Neural-network predictions for possibly hypothetical materials (not calculations).

Q: What does ML-r2SCAN with HSE06 band edges give for a Ga dopant on a Ge site in TiPtGe (F-43m, No. 216) (growth conditions most conducive to defect formation) (remark: further charges may be stable)?
A: The formation energy with the Fermi level at midgap is -0.33 eV.